Surrogate-model predictions

ML-HSE06 run on CaF2 (space group Fm-3m), Cr at an interstitial site and O on the F sublattice on neighbouring sites finished: binding energy (positive if they attract) (O_F(+1) + Cr_i(+3) → O_F–Cr_i(+4)) = -0.94 eV
surrogate HSE06 run on low quartz (SiO2), complex of Nb on the Si site and Zn replacing a Si atom finished: complex binding energy for total charge 0 = 1.6 eV
ML-estimated HSE06 run on 4H-SiC, complex of sodium in place of one carbon atom and a nitrogen atom at an interstitial site finished: binding energy with pair and constituents neutral = 2.29 eV
ML-estimated HSE06 run on wurtzite ZnO, 1NN complex of interstitial Zn with substitutional Sc on the Zn site finished: binding energy, neutral complex from neutral partners = -0.26 eV
ML-estimated HSE06 run on zinc-blende GaAs, extra Mn atom between lattice sites and Li at an interstitial site on neighbouring sites finished: defect-pair binding energy for Li_i(+1) + Mn_i(+1) → Li_i–Mn_i(+2) = -0.07 eV
surrogate HSE06 run on Hf0.5Zr0.5O2 in hafnia's polar orthorhombic form, with Hf and Zr in alternate (001) planes, substitutional iron on the hafnium sublattice paired with a hydrogen interstitial finished: binding energy (positive if they attract) (Fe_Hf(0) + H_i(+1) → Fe_Hf–H_i(+1)) = 0.28 eV
surrogate HSE06 run on alpha-Al2O3 (space group R-3c), complex of interstitial iron and interstitial oxygen finished: binding energy (positive if they attract) (Fe_i(+2) + O_i(0) → Fe_i–O_i(+2)) = 0.68 eV
ML-HSE06 run on baddeleyite (ZrO2), nearest-neighbour pair of an interstitial Na atom and Cl substituting for O (remark: shallow levels aren't counted) finished: CBM-referenced depth of ε(+2/+1) = 0.53 eV
estimated HSE06 run on AlN (space group P63mc), Cr migration by the interstitial mechanism, wurtzite, charge +1 finished: migration energy = 2.15 eV
surrogate r2SCAN run on ZnS (space group F-43m), Pt migration by the interstitial mechanism, zinc-blende, charge 0 finished: migration enthalpy = 0.85 eV
ML-predicted r2SCAN run on rock-salt MgO, Mg-site Sr with an adjacent Mg vacancy carrying total charge -2 finished: migration barrier = 2.37 eV
ML-estimated HSE06 run on rhombohedral LaAlO3, Pt atom at an interstitial site in the +2 charge state finished: kinetic barrier to long-range diffusion = 2.43 eV
ML-estimated r2SCAN run on La2O3 (space group P-3m1), Br migration by the interstitial mechanism, hexagonal, charge +3 finished: hopping barrier for long-range diffusion = 1.63 eV
surrogate r2SCAN run on GeO2 (space group P42/mnm), -6 state of Ge-site Be with an adjacent Ge vacancy, rutile finished: migration enthalpy = 2.28 eV
estimated DFT-r2SCAN run on C (space group Fd-3m), vanadium migration by the vacancy mechanism, diamond-cubic, on C's site, paired with a vacancy of C, charge -2 finished: migration barrier = 6.38 eV
surrogate r2SCAN run on BAs, +2 state of Si(i), zinc-blende finished: rate-limiting migration barrier = 1.49 eV